Estimated by a model fitted to DFT

Calculations on interstitial Cu next to interstitial O in monoclinic HfO2 with ML-HSE06 yield a binding energy (positive if they attract) (Fermi level at the host's own trapped hole's level) of -1.27 eV.

With estimated HSE06, we obtain for the Bi_C-Sn_C complex in zinc-blende SiC a defect-pair binding energy for Bi_C(+1) + Sn_C(0) → Bi_C–Sn_C(+1) of -0.21 eV.